an ML model of a learned potential predicts that amorphous Sc0.69La0.13Te0.1Y0.08O1.55 has a mass density of 4.51 g/cm³.
an ML model of a learned potential gives amorphous Si40Sr34Zr16Ti10 oxynitride with 11% N a mass density of 3.79 g/cm³.
an ML model of a learned potential predicts that amorphous La66As27Ta7 oxynitride with 8% N has a mass density of 5.78 g/cm³.
an ML model of a learned potential predicts that amorphous Si0.12As0.26Te0.21Se0.41 has a mass density of 4.19 g/cm³.
an ML model of a learned potential predicts that amorphous As46Ge20Se26Te8 has a mass density of 4.60 g/cm³.
an ML model of a learned potential predicts that amorphous Si0.62La0.25Ta0.13O1.94 has a mass density of 4.00 g/cm³.
an ML model of a learned potential gives amorphous Si0.49Al0.46La0.05O1.745 a mass density of 2.69 g/cm³.
an ML model of a learned potential gives amorphous Ga0.04Ge0.05Te0.56Se0.35 a mass density of 5.16 g/cm³.
an ML model of a learned potential gives amorphous Ge0.16Si0.1Sb0.48S0.26 a mass density of 4.58 g/cm³.
an ML model of a learned potential predicts that amorphous Ga0.09Ge0.12Te0.79 has a mass density of 5.42 g/cm³.
an ML model of a learned potential gives amorphous Sb94Y6 oxide a mass density of 4.42 g/cm³.
an ML model of a learned potential predicts that amorphous Sb27As42Te24Si7 has a mass density of 5.37 g/cm³.
an ML model of a learned potential gives amorphous Ge0.26Si0.17Sb0.11Te0.46 a mass density of 4.95 g/cm³.
an ML model of a learned potential gives amorphous SiLaOxNy (Si:La = 53:47, O:N = 91:9) a mass density of 4.53 g/cm³.
an ML model of a learned potential predicts that amorphous Ga0.13Ge0.23Te0.32Se0.32 has a mass density of 4.90 g/cm³.
an ML model of a learned potential gives amorphous Mg0.44Al0.3Si0.17Sc0.09O1.365 a mass density of 2.90 g/cm³.
an ML model of a learned potential gives amorphous Mg59Al22Si19 oxide a mass density of 2.82 g/cm³.
an ML model of a learned potential predicts that amorphous Sb18S32Te35Se15 has a mass density of 4.76 g/cm³.
an ML model of a learned potential gives amorphous Sb38Al37Hf25 oxide a mass density of 4.64 g/cm³.
an ML model of a learned potential predicts that amorphous Mg0.43Si0.3Al0.27O1.435 has a mass density of 2.71 g/cm³.
an ML model of a learned potential predicts that amorphous SiTaAlOxNy (Si:Ta:Al = 74:18:8, O:N = 66:34) has a mass density of 3.68 g/cm³.
an ML model of a learned potential predicts that amorphous Si64Sc28Al8 oxynitride with 17% N has a mass density of 2.80 g/cm³.
an ML model of a learned potential gives amorphous Si0.63Al0.37O1.815 a mass density of 2.36 g/cm³.
an ML model of a learned potential gives amorphous As0.44Se0.22S0.34 a mass density of 3.55 g/cm³.